A fitted model's guesses for materials that may not exist (not calculations).

Calculations on a substitutional nitrogen impurity at the oxygen site in burnt lime (CaO) (P63mc) with ML-r2SCAN with HSE06 band edges (remark: further charges may be stable) yield an E(0/1−) - E_VBM of 2.56 eV.
Calculations on a substitutional potassium impurity at the calcium site in Ca2Si5N8 (Pmn21) with ML-DD-RSH-CAM (remark: further charges may be stable) yield an E(0/1−) - E_VBM of 1.39 eV.
With ML-DD-RSH-CAM, we obtain for the oxygen self-interstitial in MgCrO4·H2O (C2/c) (remark: further charges may be stable) an E(0/1−) - E_VBM of 4.56 eV.
Calculations on a substitutional nickel impurity at the cadmium site in Cs7ThCdPPbSe6 (Pmc21) with ML-HSE06 (remark: further charges may be stable) yield an E(0/1−) - E_VBM of 1.40 eV.
Calculations on C on As's site in MgBeSn2As4 (I-4) with ML-r2SCAN+rVV10 with HSE06 band edges (remark: further charges may be stable) yield an E(0/1−) - E_VBM of 0.01 eV.
With ML-DD-RSH-CAM, we obtain for antisite nitrogen on the fluorine sublattice in Cd2NF (I41/amd) (remark: further charges may be stable) an E(0/1−) - E_VBM of 1.25 eV.
With ML-DD-RSH-CAM, we obtain for a nitrogen monovacancy in Sr3Ir(CN)3 (P63/m) (remark: further charges may be stable) an E(0/1−) - E_VBM of 1.49 eV.
With ML-DD-RSH-CAM, we obtain for a nitrogen monovacancy in KZn3O4N3 (C2/m) (remark: further charges may be stable) an E(0/1−) - E_VBM of 4.62 eV.
Calculations on a substitutional lithium impurity at the magnesium site in Sr2MgBiSb (Cmc21) with ML-r2SCAN+rVV10 with HSE06 band edges (remark: further charges may be stable) yield an E(0/1−) - E_VBM of 0.00 eV.
Calculations on Cu on Fe's site in FeCu4Ni9O14 (P-3m1) with ML-HSE06 (remark: further charges may be stable) yield an E(0/1−) - E_VBM of 0.85 eV.
With ML-r2SCAN with HSE06 band edges, we obtain for a substitutional nitrogen impurity at the sulfur site in silver orthothiophosphate (Ag3PS4) (Pmn21) (remark: further charges may be stable) an E(0/1−) - E_VBM of 0.39 eV.
With ML-r2SCAN with HSE06 band edges, we obtain for Sn on As's site in NbO(AsO4) (P4/n) (remark: further charges may be stable) an E(0/1−) - E_VBM of 1.31 eV.
With ML-HSE06, we obtain for antisite sodium on the sulfur sublattice in Rb12Na6Zr2Ge3S18 (Cm) (remark: further charges may be stable) an E(0/1−) - E_VBM of 2.43 eV.
Calculations on interstitial H in Rb2PtCl6 (Fm-3m) with ML-DD-RSH-CAM (remark: further charges may be stable) yield an E(0/1−) - E_VBM of 3.83 eV.
Calculations on a substitutional vanadium impurity at the strontium site in Sr2In2O5 (Ima2) with ML-HSE06 (remark: further charges may be stable) yield an E(0/1−) - E_VBM of 2.68 eV.
With ML-r2SCAN with HSE06 band edges, we obtain for a substitutional aluminum impurity at the silicon site in dicalcium silicide (Ca2Si) (Pnma) (remark: further charges may be stable) an E(0/1−) - E_VBM of 0.36 eV.
With ML-r2SCAN with HSE06 band edges, we obtain for a hydrogen monovacancy in K4Mg3H10 (Cmce) (remark: further charges may be stable) an E(0/1−) - E_VBM of 4.02 eV.
With ML-r2SCAN with HSE06 band edges, we obtain for O vacancy in Cu2MoO5 (C2/m) (remark: further charges may be stable) an E(0/1−) - E_VBM of 2.45 eV.
With ML-r2SCAN with HSE06 band edges, we obtain for a substitutional lithium impurity at the strontium site in Sr4RhTaO8 (Cmmm) (remark: further charges may be stable) an E(0/1−) - E_VBM of 0.80 eV.
Calculations on Mg on Al's site in CdAlSbTe (R3m) with ML-HSE06 (remark: further charges may be stable) yield an E(0/1−) - E_VBM of 0.03 eV.
With ML-r2SCAN+rVV10 with HSE06 band edges, we obtain for a substitutional gold impurity at the zinc site in Zn4Se3S (R3m) (remark: further charges may be stable) an E(0/1−) - E_VBM of 0.84 eV.
Calculations on antisite lanthanum on the copper sublattice in lanthanum copper oxysulfide (LaCuOS) (P4/nmm) with ML-HSE06 (remark: further charges may be stable) yield an E(0/1−) - E_VBM of 2.34 eV.
Calculations on the tantalum self-interstitial in lutetium orthotantalate (LuTaO4) (I41/a) with ML-r2SCAN with HSE06 band edges (remark: further charges may be stable) yield an E(0/1−) - E_VBM of 4.97 eV.
With ML-r2SCAN+rVV10 with HSE06 band edges, we obtain for Tb on W's site in WSeS (P-3m1) (remark: further charges may be stable; 4f levels left out) an E(0/1−) - E_VBM of 0.18 eV.
Calculations on a substitutional nitrogen impurity at the sulfur site in RbRhS (Pnma) with ML-HSE06 (remark: further charges may be stable) yield an E(0/1−) - E_VBM of 1.27 eV.
Calculations on Rh on F's site in BaRhF5 (C2/c) with ML-r2SCAN with HSE06 band edges (remark: further charges may be stable) yield an E(0/1−) - E_VBM of 2.46 eV.
Calculations on Ru on Hf's site in Hf3ZrO8 (P-1) with ML-r2SCAN with HSE06 band edges (remark: further charges may be stable) yield an E(0/1−) - E_VBM of 2.63 eV.
Calculations on a substitutional tin impurity at the antimony site in trigonal trimagnesium diantimonide with ML-r2SCAN+rVV10 with HSE06 band edges (remark: further charges may be stable) yield an E(0/1−) - E_VBM of 0.00 eV.
Calculations on a substitutional carbon impurity at the arsenic site in aluminium arsenide (AlAs) (F-43m) with ML-r2SCAN with HSE06 band edges (remark: further charges may be stable) yield an E(0/1−) - E_VBM of 0.07 eV.
Calculations on a substitutional praseodymium impurity at the barium site in BaSi7N10 (Pc) with ML-r2SCAN with HSE06 band edges (remark: further charges may be stable; 4f levels left out) yield an E(0/1−) - E_VBM of 4.50 eV.
With ML-r2SCAN with HSE06 band edges, we obtain for a substitutional cesium impurity at the barium site in BaZn2Si2O7 (Pmn21) (remark: further charges may be stable) an E(0/1−) - E_VBM of 1.37 eV.
Calculations on a substitutional zinc impurity at the nitrogen site in alpha-trigermanium tetranitride with ML-HSE06 (remark: further charges may be stable) yield an E(0/1−) - E_VBM of 2.80 eV.